Machine-learning estimates, not calculations

estimated HSE06 predicts that the Ti-As pair (Ti_Hf–As_O) in monoclinic hafnium oxide (No. 14) has an E_b (positive means attraction) for As_O[−1] + Ti_Hf[−1] → (As_O-Ti_Hf)[−2] of 0.23 eV.